Surrogate-model predictions

We ran ML-r2SCAN+rVV10 on PrOBr(001) covered by CuGaO2(01-12) and found that its ideal work of separation (W_sep) is 0.38 J/m².

When F-43m AlP(110) on Fm-3m KF(100) is calculated with ML-r2SCAN+rVV10, the ideal work of separation (W_sep) is 0.28 J/m².

We ran ML-r2SCAN+rVV10 on YTaO4(001) covered by RuAl2(101) and found that its ideal work of separation (W_sep) is 1.48 J/m².

When KF(100) covered by NiAl(110) is calculated with ML-r2SCAN+rVV10 (remark: this method failed a lab check: work of separation), the ideal work of separation (W_sep) is 0.4 J/m².

When RhSi(111) covered by HfSi(001) is calculated with ML-r2SCAN+rVV10, the ideal work of separation (W_sep) is 3.51 J/m².

When Y2Si2O7(110) covered by IrGe(001) is calculated with ML-r2SCAN+rVV10 (remark: this method failed a lab check: work of separation), the ideal work of separation (W_sep) is 1.09 J/m².

We ran ML-r2SCAN+rVV10 on P63/mmc Cr2AlC(10-10) on R32 Ni3Se2(10-11) and found that its ideal work of separation (W_sep) is 1.49 J/m².

When Mo(110) on K-ended KMgF3(001) (cubic perovskite structure) is calculated with ML-r2SCAN+rVV10 (remark: this method failed a lab check: a work of adhesion's change between two substrates), the separation work is 0.34 J/m².

We ran ML-r2SCAN+rVV10 on Pnma Sb2Se3(100) on I41/amd TiO2(112) and found that its ideal work of separation (W_sep) is 0.26 J/m².

When ZrRh3(100) covered by SrNbO3(101) is calculated with ML-r2SCAN+rVV10, the ideal work of separation (W_sep) is 3.36 J/m².

We ran ML-r2SCAN+rVV10 on Ag(110) covered by Nb6C5(021) and found that its ideal work of separation (W_sep) is 2.26 J/m².

When Cd(0001) bonded to RhSi(110) is calculated with ML-r2SCAN+rVV10 (remark: this method has passed no lab check, and failed one on pairs that react), the separation work is 1.56 J/m².